Machine-learning estimates, not calculations

formula & functional & remark & W_sep [J/m^2] \\
\hline
film of orthorhombic PdGe(011) on hexagonal WN(10-10) & ML-estimated r2SCAN+rVV10 & - & 1.13 \\
film of cubic HoTl(100) on orthorhombic YF3(111) & ML-estimated r2SCAN+rVV10 & this method failed a lab check: work of separation & 1.29 \\
film of tetragonal Sr4As2O(101) on rhombohedral KLaS2(0001) & ML-estimated r2SCAN+rVV10 & - & 0.67 \\
film of cubic Co2FeSi(111) on rhombohedral NaTmS2(0001) & ML-estimated r2SCAN+rVV10 & this method failed a lab check: work of separation & 1.03 \\
Pnma LaRhO3(001) on Fm-3m K2Te(110) & ML-estimated r2SCAN+rVV10 & - & 0.92 \\
Pm-3m MgAg(100) on Pm-3m TmIn3(100) & ML-estimated r2SCAN+rVV10 & - & 2.08 \\
film of tetragonal FePt(101) on cubic ZrMo2(100) & ML-estimated r2SCAN+rVV10 & - & 3.82 \\
P63/mmc Zr(0001) on Im-3m Na(100) & ML-estimated r2SCAN+rVV10 & - & 1.15 \\